# Machine-learning estimates (not calculations)

[ML-r²SCAN+rVV10 shifted to the HSE06 gap] Fe7Sn3Pd14I2O44 (P2/m): constringence = 7.1